{"compound": "CsKSn2Bi2 intermetallic", "space_group": "P3m1", "system": "(0001) surface, from the bulk band edges", "method": "ML-r2SCAN+rVV10", "valence band maximum below the vacuum level [eV]": 1.72}
{"compound": "Au(001)/rhombohedral trifluoride-structured AlF3(11−20) interface", "method": "ML-r2SCAN+rVV10 with HSE06 band edges", "n-type barrier height [eV]": 1.99}
{"compound": "Sr7Ca2", "space_group": "P-31m", "method": "ML-r2SCAN", "E_f [eV/atom]": 0.03}
{"compound": "BaAgAuGeS4", "space_group": "C2", "method": "ML-r2SCAN+rVV10", "me* [mₑ]": 0.40}
{"compound": "lithium zirconium nickel sulfide (Li2Zr7Ni2S10)", "space_group": "R3m", "method": "ML-r2SCAN", "estimated E_gap [eV]": 0.00}
{"compound": "In0.5Ga0.5P/AlAs on InP(110)", "method": "ML-HSE06 with spin–orbit coupling", "remark": "this method failed a lab check", "Ev(In0.5Ga0.5P) - Ev(AlAs) [eV]": 0.10}
{"compound": "junction between GaAs and Al0.3125Ga0.6875P0.625Sb0.375, (001) orientation, at the in-plane lattice constant of InP", "method": "ML-HSE06 with spin–orbit coupling", "remark": "this method failed a lab check", "Ec(Al0.3125Ga0.6875P0.625Sb0.375) - Ec(GaAs) [eV]": 0.42}
{"compound": "Ba4Sb2O", "space_group": "Cmce", "system": "(110) surface, from the bulk band edges", "method": "ML-HSE06", "valence band maximum below the vacuum level [eV]": 2.66}
{"compound": "barium strontium gallium selenide (BaSrGa2Se5)", "space_group": "P-1", "method": "ML-r2SCAN", "me* [mₑ]": 0.41}
{"compound": "Ni3Sc2 intermetallic", "space_group": "I4/mmm", "system": "(001) surface", "method": "an ML model of the study of adsorption in HSE06+D4 (starting from r2SCAN's structures)", "adsorption energy of oxygen from HSE06 with the D4 dispersion correction [eV]": -2.02}
{"compound": "Pt2PdIn intermetallic", "space_group": "P4/mmm", "system": "neutral point defect V_Pd, Pd-rich", "method": "ML-r2SCAN", "E_form [eV]": 1.12}
{"compound": "film of ErGa2 on GaAs(001)", "method": "ML-r2SCAN", "interfacial energy [J/m^2]": 0.23}
{"compound": "film of Hf2Si on InAlAs2(001)", "method": "ML-r2SCAN with HSE06 band edges", "remark": "this method failed a lab check", "n-type barrier height [eV]": 0.53}
{"compound": "yttrium scandium chromium germanide (Y3Sc2Cr5Ge7)", "space_group": "Amm2", "system": "(102) surface", "method": "ML-r2SCAN", "work function φ [eV]": 3.74}
{"compound": "Y19CuTe12Se6", "space_group": "P-6", "method": "ML-r2SCAN", "estimated E_gap [eV]": 0.00}
{"compound": "glassy As40Sb40Te13Ga7", "method": "ML-r2SCAN+rVV10", "remark": "a learned potential made the glass", "mass per unit volume [g/cm3]": 5.68}
{"compound": "Bi2GeSe", "space_group": "P2/c", "method": "ML-r2SCAN+rVV10", "E_f [eV/atom]": -0.07}
{"compound": "Ti3Co2Ge10F45", "space_group": "P-1", "method": "ML-r2SCAN", "K0 [GPa]": 15.5}
{"compound": "TeFeSbO6", "space_group": "P21", "method": "ML-HSE06", "estimated E_gap [eV]": 2.82}
{"compound": "Co(0001)/B-type pentoxide-structured Ta2O5(110) interface", "method": "ML-r2SCAN+rVV10", "remark": "this method failed a lab check", "interface separation energy [J/m^2]": 1.30}
{"compound": "Sm5Ir3", "space_group": "P4/ncc", "system": "(110) surface", "method": "ML-r2SCAN", "γ_surf [J/m^2]": 1.15}
{"compound": "Ag2CdSiTe4", "space_group": "I-42m", "system": "Ag vacancy, in the growth that favours it most", "method": "ML-r2SCAN+rVV10 with HSE06 band edges", "remark": "further charges may be stable", "formation energy with the Fermi level at midgap [eV]": -0.06}
{"compound": "film of Hf2Pd on O-terminated diamond(111)", "method": "ML-r2SCAN", "interfacial energy [J/m^2]": -6.61}
{"compound": "TaAsSe2N2", "space_group": "Pnn2", "system": "at 300 K", "method": "ML-r2SCAN+rVV10", "lattice thermal conductivity κl in the absence of isotopic disorder [W/(m·K)]": 8.8}